Estimated by a model fitted to DFT

Task: estimate the ML-HSE06 result for B on Ga's site next to Mg on Ga's site in InGaZnO4 in P2/m (an ordered alloy) (remark: shallow levels aren't counted).
Answer: transition level above valence band (+1/0) 0.24 eV

Q: What does ML-predicted HSE06 give for an yttrium–nitrogen defect pair (Y_{Zr}–N_{i}) in HfZrO4 in Pc, No. 7 (an ordered alloy)?
A: The binding energy (positive if they attract) (between neutral defects) is 2.33 eV.

Task: estimate the ML-predicted HSE06 result for a fluorine–lithium defect pair (F_{O}–Li_{i}) in HfO2 in Pca2_1, No. 29.
Answer: binding energy (positive if they attract) (F_O(-1) + Li_i(+1) → F_O–Li_i(0)) 0.63 eV

Q: What does ML-predicted r²SCAN give for Mo migration by the vacancy mechanism in TiN in Fm-3m (rock-salt, on N's site, paired with a vacancy of N)?
A: The migration barrier is 3.79 eV.

Q: What does surrogate HSE06 give for a carbon–chromium defect pair (C_{Sn}–Cr_{i}) in α-SnO in P4/nmm, No. 129 (remark: shallow levels aren't counted)?
A: The transition level above valence band (+3/+2) is 0.14 eV.

Task: estimate the surrogate HSE06 result for Li on Ga's site next to Sr on Ga's site in wurtzite GaN in P63mc.
Answer: binding energy (positive if they attract) (Li_Ga(0) + Sr_Ga(+1) → Li_Ga–Sr_Ga(+1)) 1.86 eV

Task: estimate the ML-predicted HSE06 result for an iron–antimony defect pair (FeAl–SbAl) in theta-Al2O3.
Answer: binding energy (positive if they attract) (Fe_Al(0) + Sb_Al(+1) → Fe_Al–Sb_Al(+1)) 0.98 eV

Q: What does ML-HSE06 give for Re on Sn's site next to interstitial Fe in rutile SnO2?
A: The binding energy (positive if they attract) (Fermi level at mid-gap) is -1.18 eV.

Q: What does ML-predicted HSE06 give for a vacancy of O next to interstitial K in HfSiO4 in I41/amd (remark: shallow levels aren't counted)?
A: The transition level above valence band (-2/-3) is 6.76 eV.

Q: What does surrogate HSE06 give for a magnesium–sulfur defect pair (Mg_{W}–S_{i}) in tungstenite (WS2) in P6_3/mmc, No. 194?
A: The binding energy (positive if they attract) (Mg_W(0) + S_i(0) → Mg_W–S_i(0)) is 1.28 eV.

Q: What does ML-estimated r²SCAN give for Zr_{i} diffusion in zinc blende GaSb (doubly positive)?
A: The migration barrier is 1.54 eV.

Q: What does ML-predicted HSE06 give for a selenium–silicon defect pair (SeAs–SiAs) in zinc blende GaAs in F-43m, No. 216?
A: The binding energy (positive if they attract) (Se_As(+1) + Si_As(-1) → Se_As–Si_As(0)) is 0.28 eV.

Task: estimate the estimated HSE06 result for a carbon–tin defect pair (CN–SnSi) in beta-Si3N4.
Answer: binding energy (positive if they attract) (C_N(-1) + Sn_Si(0) → C_N–Sn_Si(-1)) 0.16 eV

Task: estimate the surrogate HSE06 result for a silicon–vacancy defect pair (SiZn–VZn) in cubic ZnS.
Answer: binding energy (positive if they attract) (between neutral defects) 4.98 eV

Task: estimate the ML-predicted HSE06 result for a cobalt–lithium defect pair (Co_{i}–Li_{i}) in diamond cubic Si in Fd-3m, No. 227.
Answer: binding energy (positive if they attract) (Co_i(0) + Li_i(+1) + e⁻ → Co_i–Li_i(0)) 0.27 eV

Q: What does surrogate HSE06 give for an oxygen–lithium defect pair (O_{P}–Li_{i}) in zinc blende GaP?
A: The binding energy (positive if they attract) (between neutral defects) is 1.79 eV.